compound & symmetry & case & method & remark & result \\
\hline
Ta4Mg3Al4C2 & Pm & - & ML-r2SCAN meta-GGA & - & G-modulus 71 GPa \\
a-Co$_{37}$Se$_{63}$ & - & - & ML-r2SCAN with HSE06's shift & a learned potential made the glass; this method failed a lab check & estimated E$_g$ (Tauc) 1.83 eV \\
Ni$_3$Fe$_3$Zn$_4$ScGd & P6/mmm & - & ML-r2SCAN meta-GGA & - & bare plasma frequency ω$_{pl}$ 3.45 eV \\
CeO_x-inserted amorphous SiO$_2$/HfO$_2$ at a cation dose of 3.6×10¹⁴ cm⁻² & - & - & ML-r2SCAN meta-GGA & a learned potential made the glass; this method failed a lab check; the HfO2 is largely crystalline & ΔV$_T$ -0.486 V \\
In$_3$Rh$_6$Fe & P2$_1$/m & - & ML-r2SCAN meta-GGA & - & G-modulus 68 GPa \\
La$_3$Ge$_2$Bi$_2$Ru$_2$ & P$\bar{4}$ & - & ML-r2SCAN+rVV10 & - & bare plasma frequency ω$_{pl}$ 2.04 eV \\
a-Mg$_{0.71}$Ti$_{0.2}$La$_{0.09}$O$_{1.245}$ & - & - & ML-r2SCAN meta-GGA & a learned potential made the glass & static dielectric constant 15.1 \\
CeNd7Pt4Pb4O20 & P4/mbm & - & ML-r2SCAN meta-GGA & without LO-TO splitting & maximum zone-center phonon frequency (no LO-TO splitting) 679 cm^-1 \\
largely disordered CdBe on amorphous Al2O3 & - & - & ML-r2SCAN meta-GGA & a learned potential made the glass; this method failed a lab check & metal gate effective work function 3.78 eV \\
CuBaGe (20$\bar{2}$1) surface & P6$_3$/mmc & - & ML-r2SCAN meta-GGA & - & work function 2.88 eV \\
HfTaCr & Imma & Cr migration by the interstitial mechanism, path: the easiest & ML-r2SCAN on a learned potential's paths & - & migration energy 0.43 eV \\
amorphous W78C7P15 & - & - & ML-r2SCAN meta-GGA & a learned potential made the glass & volumetric mass density 16.27 g/cm3 \\
Bi$_4$O$_9$B$_2$ & P2$_1$/c & neutral oxygen vacancy, μ_O at the O-rich limit & ML-r2SCAN meta-GGA & - & ΔE$_f$ 3.65 eV \\
AgHgGaS3 & I-42d & - & ML-r2SCAN meta-GGA & - & high-frequency dielectric constant ε$_∞$ (r2SCAN) 7.28 \\
LaTlCuO6 & P1 & - & ML-r2SCAN+rVV10 & - & E$_{form}$ -1.38 eV per atom \\
ZrSiS contact to monolayer ZrNCl & - & - & ML-r2SCAN+rVV10 with HSE06 band edges & this method failed a lab check & Schottky barrier to the conduction band 0.34 eV \\
Pt3Sn(111) on BaWO4(001) (scheelite structure) & - & - & ML-r2SCAN+rVV10 with HSE06 band edges & - & Schottky barrier to the conduction band 2.59 eV \\
Li2In2SiS6 & R3 & (11-26) surface & ML-r2SCAN+rVV10 & - & ionization potential 6.13 eV \\
TiSr$_2$PoO$_6$ & R3m & - & ML-HSE06 hybrid DFT & - & total (electronic + ionic) dielectric constant 58.6 \\
CsCl-type VTc(100) contact to cubic GaAs(100) & - & - & ML-r2SCAN+rVV10 with HSE06 band edges & this method failed a lab check & Schottky barrier to the conduction band 0.93 eV \\
ZnNa$_6$Br$_8$ & Fm$\bar{3}$m & - & ML-r2SCAN+rVV10 & - & m$_h$* 3.07 m_e \\
Pd$_4$Zn & I4/m & - & ML-r2SCAN meta-GGA & - & B$_0$ 175 GPa \\
Ti$_2$CCl$_2$ contact to monolayer WS$_2$ & - & - & ML-r2SCAN+rVV10 with HSE06 band edges & this method failed a lab check & Schottky barrier to the conduction band 0.94 eV \\
rubidium manganese fluoride (210) surface & Pm$\bar{3}$m & from the bulk band edges & ML-r2SCAN meta-GGA & - & ionization potential 4.59 eV \\